# ML estimates

We ran ML-HSE06 with spin–orbit coupling on the Ga0.125In0.875P/CdTe0.125Se0.875 interface (substrate: GaSb(001)) (remark: this method failed a lab check) and found that its conduction band discontinuity ΔEc (positive if higher in CdSe0.875Te0.125) is -0.08 eV.
We ran ML-HSE on the CdBa3As2O9 (0001) surface [P6_3/mmc] (from the bulk band edges) and found that its valence band maximum below the vacuum level is 5.58 eV.
When a dilute Al impurity in fcc In is calculated with ML-r²SCAN, the solution energy referenced to the solute's elemental chemical potential is 0.51 eV.
When the In3Mn4Y3C12 (1 0 -1) surface [P2] is calculated with ML-r²SCAN, the E_vac − EF is 3.49 eV.
When amorphous Si80La20 oxynitride with 18% N is calculated with an ML model of a learned potential, the ρ_mass is 3.32 g/cm³.
When ruthenium (0001)/magnesium oxide (110) is calculated with ML-r2SCAN+rVV10 with HSE06 band edges, the n-type Schottky barrier height is 3.14 eV.
We ran ML-r²SCAN on Ir8Fe4In9Zn3Y12 [P4mm] and found that its Drude plasma energy ħΩ_p is 1.96 eV.
When ZnCaMg14O16 [Pmmm] is calculated with ML-GW (G0W0@r2SCAN), the predicted energy gap is 6.53 eV.
We ran ML-r²SCAN on In9Fe2Ge3Rh18 [P6_3/mmc] and found that its Drude plasma energy ħΩ_p is 2.49 eV.
When VCrRhGa [P-421m] is calculated with ML-r²SCAN, the predicted energy gap is 0.00 eV.
We ran ML-HSE06 with spin–orbit coupling on the In0.375Al0.3125Ga0.3125P/Al0.4375In0.5625As interface (substrate: InP0.8125Sb0.1875(001)) (remark: this method failed a lab check) and found that its valence band discontinuity ΔEv (positive if higher in In0.375Al0.3125Ga0.3125P) is -0.06 eV.
When Sm2Co5Al2 [R-3m] is calculated with ML-r²SCAN, the formation energy per atom is -0.22 eV per atom.
When rhombohedral antimony (0001) grown on trigonal BaMg2As2 (10-11), fit 3 is calculated with ML-r2SCAN+rVV10 (remark: this method failed a lab check), the work of separation (WoS) is 0.41 J/m^2.
We ran ML-r2SCAN+U+rVV10 on TiPtSF6 [I-42d] and found that its conduction-band effective mass is 3.2 m_0.
When Bi4TiSc4O14 [Cmc2_1] is calculated with ML-r²SCAN, the shear modulus μ is 49 GPa.
When neutral V_O in Ni3Al8MgO16 [P-1] (O-rich) is calculated with ML-r2SCAN+U, the E_f is 6.47 eV.
When amorphous Sn56Ge24Zn10Al10 oxide is calculated with ML-r2SCAN with HSE06's shift (remark: a learned potential made the glass; this method failed a lab check), the predicted optical gap E_opt from Tauc extrapolation is 2.65 eV.
When CuGeAsSe [P3m1] is calculated with ML-r2SCAN+rVV10, the formation energy per atom is -0.15 eV per atom.
We ran ML-r²SCAN on AlRu5Mg2P2 [P4/mbm] and found that its predicted energy gap is 0.00 eV.
When the LaSO4Cl (1 0 0) surface [P2_1/c] (from the bulk band edges) is calculated with ML-r²SCAN, the valence band maximum below the vacuum level is 8.67 eV.
When PtPdSr [C2/m] is calculated with ML-r²SCAN, the Drude plasma energy ħΩ_p is 2.90 eV.
We ran ML-r²SCAN on K4ZrTiAs4 [Ibam] (at 300 K) and found that its lattice contribution to thermal conductivity in the isotopically pure limit is 1.04 W/(m·K).
We ran ML-r²SCAN on the MgLi2SiTe4 (1 0 2) surface [Pc] (from the bulk band edges) and found that its valence band maximum below the vacuum level is 5.74 eV.
We ran ML-r²SCAN on Sn4YKS10 [Pm] and found that its optical dielectric constant calculated with r2SCAN is 5.82.
When cubic hafnium nitride (100)/4H silicon carbide (11-20) is calculated with ML-r2SCAN+rVV10 with HSE06 band edges (remark: this method failed a lab check), the n-type Schottky barrier height is 1.68 eV.
When a dilute Ru impurity in Ir [Fm-3m] is calculated with ML-r²SCAN, the solution energy referenced to the solute's elemental chemical potential is -0.16 eV.
We ran ML-r²SCAN on Ta56Zr26Al18 glass (remark: a learned potential made the glass; the modulus is about 15% above a fully relaxed glass's) and found that its tensile modulus is 118 GPa.
When Ni3In/a-SiO2 is calculated with ML-r²SCAN (remark: a learned potential made the glass), the unrelaxed W_sep is 0.21 J/m^2.
When Im-3m Fe(100) on Pbcn CaNb2O6(110) is calculated with ML-r2SCAN+rVV10 with HSE06 band edges (remark: this method failed a lab check), the n-type Schottky barrier height is 1.01 eV.
When the Pb0.5Ba0.5SnO3/sodium antimonate interface (substrate: Y0.5Bi0.5ScO3(001)) is calculated with an ML model of a dielectric-dependent hybrid with spin–orbit coupling (remark: this method failed a lab check), the valence band discontinuity ΔEv (positive if higher in Ba0.5Pb0.5SnO3) is 0.73 eV.
When K2SrH6IrAu [F-43m] is calculated with ML-r²SCAN, the effective mass (holes) is 5.7 m_0.
We ran an ML model of a dielectric-dependent hybrid with spin–orbit coupling on AgTaO3/SrZrO3 on LSAT(001) (remark: this method failed a lab check) and found that its conduction band discontinuity ΔEc (positive if higher in SrZrO3) is 1.67 eV.